A fitted model's guesses (not simulated directly)

We ran ML-r2SCAN+rVV10 on Os(0001) deposited on NaCl(110) (remark: this method failed a lab check) and found that its work of separation (WoS) is 0.60 J/m^2.
We ran ML-DFT-r2SCAN on Co2Au [I4/mmm] and found that its ΔH_f is 0.12 eV atom⁻¹.
We ran an ML model of the study of adsorption in HSE06+D4 (starting from r2SCAN's structures) on the (0001) facet of HfGeSe3 [R3m] and found that its ΔE_ads(H2O) at the HSE06-D4 level is -0.33 eV.
We ran ML-r2SCAN with HSE06's shift on SnO2–ZnO–TiO2 glass (51 mol% SnO2, 44 mol% ZnO, 5 mol% TiO2) (remark: a learned potential made the glass; this method failed a lab check) and found that its estimated Tauc gap is 2.40 eV.
We ran ML-DFT-r2SCAN on Se97Sb3 glass (remark: a learned potential made the glass) and found that its static relative permittivity is 8.9.
We ran ML-r2SCAN+rVV10 with HSE06 band edges on monolayer Bi2Se3 on Sb(0001) (remark: this method failed a lab check) and found that its Schottky barrier to the conduction band is -0.72 eV.
When monoclinic BiVO4(010)/cubic TiCoSb(100) is calculated with ML-r2SCAN+rVV10 with HSE06 band edges, the valence band lineup (BiVO4 measured from TiCoSb) is -2.16 eV.
We ran ML-DFT-r2SCAN on HfO2–B2O3–CaO glass (71.5 mol% HfO2, 11.7 mol% B2O3, 16.8 mol% CaO) (remark: a learned potential made the glass) and found that its static relative permittivity is 15.0.
We ran ML-DFT-r2SCAN on La5YAu6 [P312] and found that its estimated band-gap energy is 0.00 eV.
We ran ML-DFT-r2SCAN on Ca3ZnNi12O16 [Cm] and found that its electronic contribution to the dielectric constant is 5.20.
We ran ML-DFT-r2SCAN on CoSi2 on β-Ga2O3(-201) and found that its interfacial energy σ is -0.14 J/m^2.
When Ca2CuZn7 [P-4m2] is calculated with ML-DFT-r2SCAN, the G is 16.7 GPa.
When MnIr2Pt [I-4m2] is calculated with ML-DFT-r2SCAN, the estimated band-gap energy is 0.00 eV.
When Sr9Bi2Te6 [Cmc2_1] is calculated with ML-DFT-HSE06, the estimated band-gap energy is 1.41 eV.
We ran ML-DFT-r2SCAN on Er2MgAl4Te2C4 [P-1] (remark: without LO-TO splitting) and found that its ω_max(Γ) is 808 cm-1.
We ran ML-r2SCAN+D3 on Sb46Se33Ge8Te7Si6 glass (remark: a learned potential made the glass) and found that its formation energy E_f is -0.07 eV atom⁻¹.